Predictions of a model fitted to DFT for materials that may not exist (not first-principles results):

With ML-r2SCAN meta-GGA, we obtain for paired Ru-on-Ga and Ga-on-Ru antisites in GaPdRuSc (space group F-43m) (charge: 0) a ΔE for site exchange of a nearby atom pair of 2.28 eV.
Calculations on the rutile-type SnO₂(101)–RuAl(110) interface with ML-r2SCAN+rVV10 (remark: this method failed a lab check) yield an interface separation energy of 2.58 J/m^2.
Calculations on Pnma Pt3Ge2(100) on Fm-3m CdF2(110) with ML-r2SCAN+rVV10 (remark: this method failed a lab check) yield a work of separation per unit area of 1.08 J/m^2.
Calculations on C substituting for O in TiZr₂Pb₃O₉ (space group P3m1) with ML-r2SCAN with HSE06 band edges (remark: further charges may be stable) yield a (+1/0) thermodynamic transition level above the valence band edge of 2.27 eV.